Estimates, from a fitted model

For each compound: ML-estimated band gap [electron volts]; ML-estimated heat conductivity [W/(m K)]; ML-estimated formation enthalpy [eV/atom]
Hf0.97Zr0.03STe [C2/m]: 0.55 2.45 -1.37
BaTa2V1.4P0.6O11 [No. 166]: 2.68 2.24 -2.92
TaSmN2O: 1.99 4.12 -2.14
indium gallium phosphide (In0.45Ga0.55P): 1.98 17.4 -0.44
Sr5Si2SO12: 5.88 1.45 -3.12
NbScBa2Si3O12: 4.49 1.67 -3.31
KCaPO4: 7.66 2.42 -3.02
rubidium gold molybdenum oxide (RbAuMo2O8) [No. 2]: 2.37 1.82 -1.65
CaBrCuSe3: 1.41 0.89 -1.00
CsCa2C0.75N14.25: 4.55 2.00 0.01
Ba0.99Sr0.01SnS3: 1.72 0.93 -1.36
NiC1.9B0.1S2N2 [No. 12]: 2.47 4.67 0.12
Ag0.95Cs0.05In3As2Se2: 0.57 1.56 -0.38
Cs3PMo3O13: 3.12 1.16 -2.24
Cd0.02Ga0.98Te0.02N0.98: 2.87 47.5 -0.67
Fe1.68Si1.32O4: 3.35 3.50 -2.36
aluminum gallium oxide (Al0.48Ga1.52O3): 5.32 9.9 -2.54
cesium scandium oxide (Cs0.04Sc1.96O3) [No. 206]: 6.00 12.9 -3.95
manganese cadmium telluride (Mn0.7Cd0.3Te0.92) [No. 129]: 1.85 1.64 -0.48
TiSr2Ge2O8: 4.34 1.83 -2.77
tantalum molybdenum selenide (Ta0.03Mo0.97Se2): 1.45 25.7 -0.80
diiron triselenide (Fe2Se3): 0.76 3.04 -0.35
RbFeTe3O8: 2.55 1.42 -1.39
Tb4TiS4O4: 0.97 1.69 -3.03
barium zirconium iron oxide (BaZr0.87Fe0.13O3): 2.95 3.80 -3.49
cerium scandium holmium oxide (CeSc0.9Ho0.1O3): 3.29 3.13 -3.91
Co(SnP)3: 0.48 4.20 -0.25
TiAg2Se3O12: 2.87 1.01 -1.07
Mg1.8Cd0.2AgAlS4: 3.40 1.17 -1.26
lanthanum indium copper selenide (La3InCuSe7): 1.82 0.77 -1.64
yttrium nickel copper antimonide (YNi0.94Cu0.06Sb): 0.22 2.45 -0.97
Sn0.92Ge0.08H4: 6.07 3.59 0.25